# Values estimated by a neural network (not simulated directly)

ML-DFT (r2SCAN) run on Hf5TaAl4B4Ru2 (C2, no. 5) finished: shear elastic modulus = 126 GPa
ML-DFT (r2SCAN) run on amorphous Co73Ti15Al12 (remark: a learned potential made the glass) finished: formation energy = -0.1 eV per atom